About these data: all values are estimated by a machine-learned model of the named method and are neither calculated nor measured. Some random noise has been added.

The ML-predicted hybrid DFT (HSE06) number for the E_bind (positive if bound) for neutral pair from neutral constituents of a complex of H replacing O and Zr replacing In in InGaZnO4 (P2/m, ordered alloy) is 0.9 eV.
Question: For NaCl(001) (rock salt type) coated with TiN(001), with hydrogen at a coverage of 0.17 ML at the boundary (remark: this method failed a lab check: a work of adhesion's change between two substrates), what is the work of separation (relaxed, with the impurity staying on whichever surface gives the lower energy) in ML-predicted r2SCAN+rVV10? Answer: 0.4 J m-2.
The value we adopt for the ML-predicted DFT (r2SCAN) segregation energy (final minus initial energy as the dopant leaves the semiconductor interior for the best interface site) of the Pt₂Ge/Si(111) interface with interstitial hydrogen (remark: an idealized interface) is about -0.7 eV.
Q: What is the ML-predicted hybrid DFT (HSE06) binding energy Eb for neutral pair from neutral constituents (positive if bound) for the Au_i–Fe_i center in zinc-blende SiGe (ordered alloy phase)? A: 0.8 eV.
Property: binding energy E$_b$ (neutral pair from neutral constituents, energy released on pairing); system: Au on Ca's site next to H on F's site in CaF2 (Fm-3m); ML-predicted hybrid DFT (HSE06) value: 2.22 eV.
Property: work of separation; system: Ru(0001) deposited over nitrogen at an areal density of 7.9 nm^-2 on HfO₂(001) (tetragonal zirconia structure) (remark: this method failed a lab check: a work of adhesion's change between two substrates); ML-predicted r2SCAN+rVV10 value: 1.6 J m-2.
Within ML-predicted DFT (r2SCAN), the relaxed separation energy per unit area for CuPd(110) on Hf-terminated SrHfO₃(101) (orthorhombic perovskite type) with phosphorus at a coverage of 1/2 ML where the two meet (remark: not checked against measurements) comes to about 0.48 J m-2.
For Se on Si's site next to interstitial B in zinc-blende SiGe (F-43m, an ordered alloy), the binding energy (positive if they attract) (between neutral defects) expected from ML-predicted hybrid DFT (HSE06) is 0.9 eV.
For a layer of Pd(001) on a substrate of Sr-terminated SrSnO₃(010) (orthorhombic perovskite type) with zirconium at a coverage of 1/4 ML sandwiched between them (remark: not checked against measurements), we find the ML-predicted DFT (r2SCAN) relaxed separation work to be 1.55 J m-2.
The ML-predicted hybrid DFT (HSE06) result for the pair binding strength (energy by which the neutral pair lies below its separate neutral constituents) of palladium occupying one Te site adjacent to substitutional beryllium on the Te site in 1L-MoTe₂ is 0.78 eV.
In this work, the interstitial binding energy (relative to the existing neutral cluster and a distant neutral interstitial, positive if bound) for the Li_i defect trapped by a dopant-vacancy complex of composition Te2V in diamond cubic elemental silicon (Fd-3m) at the ML-predicted hybrid DFT (HSE06) level is 0.8 eV.
The ML-predicted r2SCAN+rVV10 interfacial work of separation for TiN(001) in contact with SiC(110) (zinc blende structure) across an interface containing 8.4e14 hydrogen atoms per square centimetre (remark: this method failed its lab check) is 0.68 J m-2.
The predicted relaxed work of separation (cost per unit area of detaching the film, with the impurity on the more favourable face) for MoB(110) (α-MoB type) covered first with chlorine impurities at 9.8e14 cm⁻² and then with NiAl(110) (remark: not checked against measurements), using ML-predicted DFT (r2SCAN), is about 0.5 J m-2.
Evaluating the interface segregation energy (lowest-energy interface site minus semiconductor bulk site) for gallium occupying one Si site sitting between the amorphous HfTiO₄ film and the Si(001) surface (remark: an idealized interface; a learned potential made the glass) with ML-predicted DFT (r2SCAN) gives 0.1 eV.
